# Approximate values from a learned model

We ran ML-r2SCAN on Y22ScZn4P2S5 (space group Pmmn) and found that its unscreened plasma frequency is 1.4 eV.
We ran ML-r2SCAN on Ca2YIn3 (space group P4/mmm) and found that its unscreened plasma frequency is 4.6 eV.
We ran ML-r²SCAN+rVV10 with HSE06 band edges on the hexagonal CdSe(10-10)/TiO2(101) [P4_2/mnm] heterointerface and found that its E_v(film) - E_v(substrate) is 1.6 eV.
We ran ML-r²SCAN+rVV10 on the (100) surface of PdGa2Se4 (space group P42/mnm) (from the bulk band edges) and found that its VBM depth below vacuum is 6.0 eV.
When a N_O center in CaFe2O4-type SrY2O4 is calculated with ML-r²SCAN with HSE06 band edges (remark: further charges may be stable), the (0/−1) defect level above the top of the valence band is 2.1 eV.
We ran ML-r2SCAN on the (201) facet of Mn2Co4CuSiB2 (space group P4/mbm) and found that its specific surface energy is 2.4 J/m².
When cubic SiC2N4(110) deposited on sulvanite-type Cu3VSe4(100) is calculated with ML-r²SCAN+rVV10 (remark: this method failed a lab check), the work of separation W_sep is 0.3 J/m².
We ran ML-r2SCAN on amorphous SiO2/HfO2 with an oxide layer of Po (remark: a learned potential made the glass; this method failed a lab check; the HfO2 is largely crystalline) and found that its V_t shift is -0.84 V.
We ran ML-r²SCAN with HSE06 band edges on a v_S center in LiInS2 (space group Pmmn) (Δμ at the growth limit of lowest defect ΔH_f) (remark: further charges may be stable) and found that its formation energy ΔE_f with the Fermi level at the center of the bandgap is 0.5 eV.
We ran ML-r2SCAN on Na2Cr2NpS6 (space group C2/m) and found that its K_0 is 48 GPa.
We ran ML-r2SCAN on DyY3Mg2Sn4 (space group Cmcm) and found that its electron-phonon resistivity at 300 K is 47 μΩ-cm.
We ran ML-r2SCAN on the (103) facet of Rh2PdZn9 (space group P4/mmm) and found that its E_vac − E_F is 4.6 eV.
We ran ML-r2SCAN on a ZrGa2/Ga2AsP(110) Schottky junction and found that its energy per unit interface area is 0.9 J/m².
We ran ML-evGW0 on Ag2SeO4 (space group P2_1/c) and found that its predicted E_g is 2.9 eV.
We ran ML-r²SCAN+U on La4FeRh3O12 (space group P-1) and found that its effective mass (holes) is 2.8 m_e.
We ran ML-r2SCAN on a W3Rh/amorphous Al2O3 stack (remark: a learned potential made the glass) and found that its work of separation W_sep without relaxation is 2.2 J/m².
We ran ML-r²SCAN+U on CrInP5O12 (space group Cm) and found that its effective mass (holes) is 15 m_e.
When W vacancy in SrEr2RuW7S20 (space group P-6m2) is calculated with ML-HSE06 (remark: further charges may be stable; 4f levels left out), the (+1/0) defect level above the top of the valence band is 0.2 eV.
We ran ML-r²SCAN+rVV10 with HSE06 band edges on a tetragonal Co2B(211) contact on hexagonal AlN(10-10) (remark: this method failed a lab check) and found that its E_c − E_F at the interface is 2.9 eV.
We ran an ML model of a learned potential on AsTeSe glass (atomic ratio As:Te:Se = 42:37:21) and found that its density (d) is 5.0 g/cm3.
When the Zn0.125Cd0.875S0.125Se0.875–InP heterointerface, (001) orientation, at the in-plane lattice constant of GaAs is calculated with ML-HSE06 + spin-orbit coupling (remark: this method failed a lab check), the E_v(first layer) - E_v(second layer) is -0.4 eV.
We ran ML-r²SCAN+rVV10 on the Nb(110)/C(0001) (graphite structure) interface (remark: this method failed a lab check) and found that its work of separation W_sep is 1.4 J/m².
We ran ML-r2SCAN on Be3W on amorphous ZrO2 with 7 O/nm² between them (remark: a learned potential made the glass) and found that its work of separation W_sep without relaxation is 3.2 J/m².
When a v_Ir[0] center in Ir2CuMg4 (space group R-3m) (Ir-rich growth conditions) is calculated with ML-r2SCAN, the ΔE_f is 1.3 eV.